B-ended AlB₂(0001) (aluminium diboride type)/Ru(0001) interface by ML-r2SCAN+rVV10 (remark: this method failed a lab check) → W_sep 4.66 J m-2